# Estimates from a network trained on simulations for materials that may not exist (not first-principles results)

tetragonal MgBe3Se4 in P-4m2 by ML-r2SCAN+rVV10 (remark: without LO-TO splitting) → highest zone-center phonon 557 cm-1